formula	functional	remark	density [g/cm³]
melt-quenched amorphous Fe0.59P0.22Ta0.19	ML-r²SCAN	a learned potential made the glass	9.60